Approximate values: calculated results with some random noise added.

Note on Bi_As at the Al0.25Ga0.75As/GaAs(001) interface (2D concentration of 1.56×10¹⁴ atoms per cm²): impurity energy on the As sublattice in the fourth atomic plane of GaAs, referenced to the principal interfacial site with approximate DFT-r2SCAN is about 0.0 eV.
The approximate r2SCAN+rVV10 with HSE06 band edges value of the barrier height ΦBn for an Ag(001)/CaF2(110) stack is about 4.3 eV.
If you need the solute segregation energy at the strongest trapping site for Re in Pt at 500 K, approximate DFT-r2SCAN gives -0.60 eV.
Next is Ge/AlAs0.5P0.4375Sb0.0625 on GaAs(110), where approximate HSE06 + spin-orbit coupling puts the valence band step from AlAs0.5P0.4375Sb0.0625 to Ge at about 1.2 eV.
At the approximate DFT-r2SCAN level, the substitutional impurity energy on the gallium site in the second atomic plane of Al0.25Ga0.75As, referenced to the principal interface site for Sc substituting for Al or Ga at the Al0.25Ga0.75As/GaAs(001) interface (2D concentration of 1.56×10¹⁴ atoms per cm²) is about 0.0 eV.
The table lists the approximate DFT-HSE06 metastable (-/2-) charge transition level below the CBM for Ti_Hf-Sn_Hf in monoclinic hafnium dioxide (P2_1/c, no. 14) as about 0.58 eV.
Here the conduction band step from Ba2NF to Sr2PdO3 for Sr2PdO3(001) grown on Ba2NF(0001) is given by approximate r2SCAN+rVV10 with HSE06 band edges as -1.40 eV.
The approximate r2SCAN with HSE06 band edges data give the barrier height ΦBn for NiSi2 on Si(001), with segregated As (remark: this method failed its lab check) as about -0.51 eV.
In this work, the metastable (+/0) charge transition level below the CBM for Ge on La's site next to N on O's site in hexagonal La2O3 (P-3m1) at the approximate DFT-HSE06 level is 3.56 eV.
The table lists the approximate r2SCAN with HSE06 band edges barrier height ΦBp for Si(110) covered by Pt2Si, with Hf segregated at the interface (remark: this method failed its lab check) as about 0.29 eV.
What does approximate DFT-HSE06 give for the migration barrier along [0 0 1] of Co migration by the interstitial mechanism in HfSiO4 (I41/amd, zircon-type, charge +1, unpaired electrons: 2) (remark: By the program's test, r2SCAN's top is a crossing of two electronic states, and not a smooth saddle)? about 0.37 eV.
If you need the barrier height ΦBp for Fddd TiGe2(111) on Fm-3m Mg2Sn(110) (remark: this method failed a lab check: a barrier's change between two metals on one substrate), approximate r2SCAN+rVV10 with HSE06 band edges gives -0.1 eV.
When interstitial manganese diffusion in zinc-blende ZnS (F-43m, no. 216, charge state +2, unpaired electrons: 5) is treated with approximate DFT-r2SCAN, the energy barrier for three-dimensional migration is 0.69 eV.
Modelling In0.5625Al0.1875Ga0.25P/Al0.9375Ga0.0625As on GaAs(110) with approximate HSE06 + spin-orbit coupling, one finds that the conduction band step from In0.5625Al0.1875Ga0.25P to Al0.9375Ga0.0625As is about 0.21 eV.
